Output of a DFT surrogate for real and hypothetical materials (not first-principles results).

When the Al0.25Ga0.75As0.8125P0.1875–In0.0625Al0.375Ga0.5625As heterointerface grown on Zn0.6875Cd0.3125Se(110) is calculated with ML-HSE06 with spin–orbit coupling (remark: this method failed a lab check), the electron barrier from the first layer into the second is 0.07 eV.
When the ZrAg/InP(100) interface is calculated with ML-r2SCAN, the interface energy is -1.11 J/m².
When N on O's site in Ba2BiSbO6 (R-3) (in the growth that favours it most) is calculated with ML-r2SCAN with HSE06 band edges (remark: further charges may be stable), the formation energy with Fermi level in mid gap is 2.79 eV.
When HfInC2N5 (Ama2) is calculated with ML-r2SCAN, the energy of formation is -0.43 eV per atom.
We ran ML-r2SCAN on a dilute Ga dopant in Sc (P6/mmm, no. 191) and found that its heat of solution from its element is -1.28 eV.
We ran ML-r2SCAN+rVV10 on KBa15Sr7GdAs16 (P1, no. 1) and found that its energy of formation is -1.30 eV per atom.
When the (110) surface of Mn3Co20B6 (Fm-3m) is calculated with ML-r2SCAN, the work function is 4.49 eV.
When SrCr2Mo4S8 (C2/m, no. 12) is calculated with ML-LDA, the energy of formation is -0.96 eV per atom.
When GaSb/InP0.875Sb0.125 on GaSb(110) is calculated with ML-HSE06 with spin–orbit coupling (remark: this method failed a lab check), the electron barrier from the first layer into the second is -0.68 eV.
When TaCoGe (Pnma) is calculated with ML-r2SCAN (remark: without LO-TO splitting), the top optical phonon is 319 cm⁻¹.
We ran ML-r2SCAN+U and HSE06 on BaNiCr2O8 (R-3) and found that its electronic permittivity is 3.96.
We ran ML-r2SCAN+rVV10 on NaDyTe2 (R-3m, no. 166) and found that its hole mass is 0.55 m_e.
We ran ML-r2SCAN+rVV10 on 2L-HfNBr (remark: this method failed a lab check) and found that its work of separation is 0.254 J/m².
When Ta2RhS6 (C2/m, no. 12) is calculated with ML-r2SCAN+rVV10, the bulk modulus is 48.3 GPa.
We ran ML-r2SCAN+U on K6Fe2O5 (Cm, no. 8) and found that its shear modulus is 14.2 GPa.
We ran ML-r2SCAN on the (01-18) facet of Ru3B (R-3c, no. 167) and found that its surface energy is 2.30 J/m².